Values estimated by a neural network for known or invented materials (not calculations):

Compound	Symmetry	Theory	Refraction index
rhombohedral O3 Ti1 Zn1	#161	ML-HSE06, on the structure from r²SCAN+U, of the electrons alone, at long wavelengths	2.25
monoclinic Gd1 Mo1 Na1 O6 Zn1	#4	ML-r²SCAN and HSE06	2.10
orthorhombic Mg1 O16 Ta6	#38	ML-r²SCANh, of the electrons alone, at long wavelengths	2.18
rhombohedral Cl12 Er7 N1	#148	ML-HSE06	2.50